Surrogate-model predictions

The scandium–copper complex (Sc_Si–Cuᵢ) in 4H-silicon carbide in P6₃mc was studied in surrogate DFT-HSE06, where its pair binding energy (EF at midgap, positive = bound) equals 1.05 eV.

The phosphorus–hydrogen complex (P_O–Hᵢ) in hafnium oxide in Pca2₁ was studied in ML-predicted DFT-HSE06, where its pair binding energy (neutral pair from neutral constituents, positive = bound) equals 3.94 eV.

The silicon–nitrogen complex (Si_Ga–Nᵢ) in monoclinic gallium oxide was studied in ML-predicted DFT-HSE06, where its pair binding energy ((Si_Ga–Nᵢ)[1+] from Si_Ga[1+] + Nᵢ[0], positive = bound) equals 0.08 eV.

The palladium–fluorine complex (Pd_Si–Fᵢ) in diamond cubic silicon in Fd3̄m was studied in ML-predicted DFT-HSE06, where its pair binding energy (neutral pair from neutral constituents, positive = bound) equals 1.34 eV.

Within ML-DFT-HSE06, the sodium–oxygen complex (Na_Si–Oᵢ) in alpha-quartz silica in P3₂21 is found to have a pair binding energy ((Na_Si–Oᵢ)[3−] from Na_Si[3−] + Oᵢ[0], positive = bound) of 1.12 eV.